These calculated values have been blurred a little, so none is exact

Formula & Case & Functional & Binding energy Eb for Sn_Si^{0} + Zn_Si^{0} -> (Sn_Si-Zn_Si)^{0} (positive means attraction) [eV] \\
\hline
diamond cubic Si & tin–zinc defect pair (SnSi–ZnSi) & approximate HSE06 & 0.87 \\